Estimates for ideal, clean interfaces

ML-estimated r²SCAN+rVV10 run on film of hexagonal WN(10-10) on orthorhombic BaNb2O6(021) (remark: this method failed a lab check: work of separation) finished: work of separation W_sep = 0.38 J/m²